Surrogate-model predictions for possibly hypothetical materials

Compound, Method, Remark, Unrelaxed work of separation [J/m2]
"Bi₃Ba in contact with a-HfO₂, with 2 interfacial O atoms per nm²", ML-DFT-r2SCAN, a learned potential made the glass, 2.0
"crystalline W₃ZrN₄ in contact with a-ZrO₂, with 7 interfacial O atoms per nm²", ML-DFT-r2SCAN, a learned potential made the glass, 4.0
MoC in contact with a-HfSiO₄, ML-DFT-r2SCAN, a learned potential made the glass, 1.1
"MgSi in contact with a-Al₂O₃, with 4.5 interfacial O atoms per nm²", ML-DFT-r2SCAN, a learned potential made the glass, 2.8
"Pt₃Ga in contact with a-HfSiO₄, with 7 interfacial O atoms per nm²", ML-DFT-r2SCAN, a learned potential made the glass, 1.7
La in contact with a-HfSiO₄, ML-DFT-r2SCAN, a learned potential made the glass, 2.8
crystalline AlW in contact with a-HfSiO₄, ML-DFT-r2SCAN, a learned potential made the glass, 1.6
crystalline WZr on amorphous HfO2 with 4.5 O/nm² between them, ML-DFT-r2SCAN, a learned potential made the glass, 3.5
N3W on amorphous Al2O3, ML-DFT-r2SCAN, a learned potential made the glass, 1.4
ScW in contact with a-SiO₂, ML-DFT-r2SCAN, a learned potential made the glass, 3.2
Lu₃Tc in contact with a-HfO₂, ML-DFT-r2SCAN, a learned potential made the glass, 3.7
"Ni₃Ta in contact with a-ZrO₂, with 2 interfacial O atoms per nm²", ML-DFT-r2SCAN, a learned potential made the glass, 3.2
"crystalline ZrAlC₂ in contact with a-Al₂O₃, with 2 interfacial O atoms per nm²", ML-DFT-r2SCAN, a learned potential made the glass, 2.9
crystalline OsMoC2 on amorphous ZrO2, ML-DFT-r2SCAN, a learned potential made the glass, 1.7
Co₃Mn in contact with a-HfSiO₄, ML-DFT-r2SCAN, a learned potential made the glass, 1.3
TiSb on amorphous ZrO2, ML-DFT-r2SCAN, a learned potential made the glass, 1.6